Calculated results with some random noise added

Si, (Ge_Si + v_Si) complex by approximate HSE06 -> E(−/0) - E_VBM 0.46 eV
ordered Hf0.5Zr0.5O2 (#7), (C_O + N_O) complex, atomically ordered alloy by approximate HSE06 (remark: C_O–N_O(+5) may not be converged; a level of C_O–N_O may be missing) -> E(3+/5+) - E_VBM 2.63 eV
MgO (Fm-3m), B on Mg's site next to a vacancy of O by approximate HSE06 (remark: B_Mg–v_O can rearrange into a lower defect) -> E(2+/3+) - E_VBM 2.59 eV
β-N4Si3, (O_N + O_i) complex by approximate HSE06 -> E(−/0) - E_VBM 1.17 eV
quartz (O2Si) (#154), (Mg_Si + Sn_Si) complex by approximate HSE06 (remark: the host may rearrange around Mg_Si–Sn_Si(+2); the host may rearrange around Mg_Si–Sn_Si(0)) -> E(0/2+) - E_VBM -0.08 eV
HfO2 (Pca21), O vacancy by approximate HSE06 -> E(+/2+) - E_VBM 3.84 eV
4H-CSi (#186), (Mg_Si + O_i) complex by approximate HSE06 -> E(0/+) - E_VBM 0.36 eV
wurtzite GaN (P63mc), Mn on Ga's site next to interstitial Be by approximate HSE06 -> E(+/2+) - E_VBM 0.78 eV
sapphire (Al2O3), v_O by approximate HSE06 -> E(2−/0) - E_VBM 8.54 eV
indium gallium zinc oxide (InGaZnO4) (#10), (Hf_In + v_In) complex, atomically ordered alloy by approximate HSE06 (remark: Hf_In–v_In can rearrange into a lower defect) -> E(2−/−) - E_VBM 0.43 eV
HfSiO4 (I41/amd), N on O's site next to a vacancy of O by approximate HSE06 -> E(2+/3+) - E_VBM 0.63 eV
Ge, (S_Ge + O_i) complex by approximate HSE06 -> E(0/+) - E_VBM 0.75 eV
aluminum arsenide (AlAs), v_Al by approximate HSE06 (remark: v_Al can rearrange into a lower defect) -> E(3−/2−) - E_VBM 1.07 eV
rhombohedral perovskite AlLaO3, (Sr_La + Sr_La) complex by approximate HSE06 (remark: the host may rearrange around Sr_La–Sr_La(+1)) -> E(0/+) - E_VBM -0.38 eV
monoclinic O2Zr (#14), (La_Zr + Mg_Zr) complex by approximate HSE06 (remark: the host may rearrange around La_Zr–Mg_Zr(-1)) -> E(3−/−) - E_VBM 1.3 eV
alpha-quartz GeO2 (#152), (N_O + Y_Ge) complex by approximate HSE06 (remark: N_O–Y_Ge can rearrange into a lower defect; the host may rearrange around N_O–Y_Ge(+1)) -> E(0/+) - E_VBM 3.05 eV
hexagonal La2O3 (#164), (Ge_La + Si_La) complex by approximate HSE06 -> E(0/2+) - E_VBM 3.83 eV
beta-Ga2O3, (N_O + v_Ga) complex by approximate HSE06 (remark: N_O–v_Ga(+1) can rearrange into a lower defect; N_O–v_Ga can rearrange into a lower defect) -> E(3−/+) - E_VBM 3.29 eV